Crystal & Symmetry & Theory & V/N [Å3/atom] \\
\hline
rhombohedral Mn$_{2}$CuGeO$_{6}$ & R3, no. 146 & ML-r2SCAN+U & 10.0 \\
monoclinic Bi$_{4}$Cu$_{3}$InAl$_{2}$Sr$_{2}$Sb & C2/m, no. 12 & ML-r2SCAN+rVV10 & 26 \\